# ML estimates for real and hypothetical materials (not first-principles results)

## BiCu6O8(111) slab (space group Fm-3m, cubic)
ML-r2SCAN results
adsorption energy of H2O calculated with the r²SCAN functional: -0.7 eV

## Zn0.375Cd0.625Se/AlAs0.375Sb0.625 on GaSb(001)
ML-HSE06+SOC results
remark: this method failed a lab check
electron barrier from Zn0.375Cd0.625Se into AlAs0.375Sb0.625: 0.9 eV

## O7P2VZn (space group P21/c, monoclinic)
ML-r2SCAN+U results
effective mass (holes): 36 m_e

## vanadium aluminum carbide (0001) [P63/mmc] on a CaGa4O7(100) [C2/c] substrate
ML-r2SCAN+rVV10 with HSE06 band edges results
remark: this method failed a lab check
E_c − E_F at the interface: 0.5 eV

## amorphous Nb-Ge-Te (34 at.% Ge and 27 at.% Te, balance Nb)
ML-r2SCAN+rVV10 results
remark: a learned potential made the glass
modulus of elasticity: 67 GPa

## amorphous Si27.5Mg9.2P3.2O36.1N24.1
ML-r2SCAN results
remark: a learned potential made the glass
ε_s: 7.2

## amorphous Se-Te-Ge-Si (30 at.% Te, 17 at.% Ge and 13 at.% Si, balance Se)
ML-r2SCAN with HSE06's shift results
remark: a learned potential made the glass; this method failed a lab check
estimated Tauc gap: 1.0 eV

## HfMo2/silicon(111), with P segregated at the interface
ML-r2SCAN results
energy per unit interface area: 0.0 J/m²